Fm-3m TbTe(100) on Fd-3m Ge(100) by ML-r²SCAN+rVV10 (remark: this method failed a lab check) → work of separation W_sep 1.41 J/m2
ZrIr3(100) (Pm-3m) deposited on Au(100) (Fm-3m), fit 2 by ML-r²SCAN+rVV10 (remark: this method failed a lab check) → work of separation W_sep 3.86 J/m2
Pnnm FeSe2(001) on Cmcm CsCuO(100) by ML-r²SCAN+rVV10 (remark: this method failed a lab check) → work of separation W_sep 0.74 J/m2
SiO2(10-10) (P3221) deposited on La2Pd2O5(110) (P42/m) by ML-r²SCAN+rVV10 (remark: this method failed a lab check) → work of separation W_sep 2.45 J/m2
MgI2(0001) (P-3m1) deposited on Li3N(10-10) (P6/mmm) by ML-r²SCAN+rVV10 (remark: this method failed a lab check) → work of separation W_sep 0.19 J/m2
TaS2(0001) (P63/mmc) deposited on NiB(111) (Cmcm) by ML-r²SCAN+rVV10 (remark: this method failed a lab check) → work of separation W_sep 1.13 J/m2
Cs2GeF6(111) (Fm-3m) deposited on Al4C3(0001) (R-3m) by ML-r²SCAN+rVV10 (remark: this method failed a lab check) → work of separation W_sep 0.21 J/m2
LiTa3O8(110) (C2/c) deposited on PbTi3O7(100) (P21/m) by ML-r²SCAN+rVV10 (remark: this method failed a lab check) → work of separation W_sep 0.92 J/m2
P63/mmc Cr2AlC(0001) on Im-3m Nb(110) by ML-r²SCAN+rVV10 (remark: this method failed a lab check) → work of separation W_sep 5.12 J/m2
Fd-3m LaNi2(111) on Fm-3m NaCl(110), fit 3 by ML-r²SCAN+rVV10 (remark: this method failed a lab check) → work of separation W_sep 0.68 J/m2
Ti5Si3(10-10) (P63/mcm) deposited on Ga2AsP(100) (P-4m2) [zincblende (110)] by ML-r²SCAN+rVV10 (remark: this method failed a lab check) → work of separation W_sep 2.85 J/m2
I-42d SiO2(001) on Fm-3m CaS(100) by ML-r²SCAN+rVV10 (remark: this method failed a lab check) → work of separation W_sep 1.44 J/m2
Fd-3m Si(100) on Fm-3m SrS(100) by ML-r²SCAN+rVV10 (remark: this method failed a lab check) → work of separation W_sep 0.78 J/m2
Au(100) (Fm-3m) deposited on Ag2SiS3(001) (P21/c) by ML-r²SCAN+rVV10 (remark: this method failed a lab check) → work of separation W_sep 1.00 J/m2
Pnnm FeSe2(010) on F-43m GaP(110) by ML-r²SCAN+rVV10 (remark: this method failed a lab check) → work of separation W_sep 1.04 J/m2
MnTe(11-20) (P63/mmc) deposited on Ge(110) (Fd-3m) by ML-r²SCAN+rVV10 (remark: this method failed a lab check) → work of separation W_sep 1.18 J/m2
TiAl(001) (P4/mmm) deposited on BiTi8O7(010) (Cmmm), fit 2 by ML-r²SCAN+rVV10 (remark: this method failed a lab check) → work of separation W_sep 3.29 J/m2
CdGeAs2(101) (I-42d) deposited on Ca4Bi2O(001) (I4/mmm) by ML-r²SCAN+rVV10 (remark: this method failed a lab check) → work of separation W_sep 0.62 J/m2
I4/mmm TiAl3(112) on Fm-3m PoO2(110) by ML-r²SCAN+rVV10 (remark: this method failed a lab check) → work of separation W_sep 3.06 J/m2
Nb(100) (Im-3m) deposited on Rh2O3(001) (Pbcn) by ML-r²SCAN+rVV10 (remark: this method failed a lab check) → work of separation W_sep 5.33 J/m2
CuS(0001) (P63/mmc) deposited on Cu2ZnSnS4(100) (I-4), fit 2 by ML-r²SCAN+rVV10 (remark: this method failed a lab check) → work of separation W_sep 0.79 J/m2
NbAs2(10-1) (C2/m) deposited on YPO4(100) (I41/amd) by ML-r²SCAN+rVV10 (remark: this method failed a lab check) → work of separation W_sep 0.52 J/m2
I4/mcm CuAl2(101) on F-43m GaAs(100) by ML-r²SCAN+rVV10 (remark: this method failed a lab check) → work of separation W_sep 1.61 J/m2
NbRu(110) (P4/mmm) deposited on LiPd(0001) (P-6m2) by ML-r²SCAN+rVV10 (remark: this method failed a lab check) → work of separation W_sep 3.92 J/m2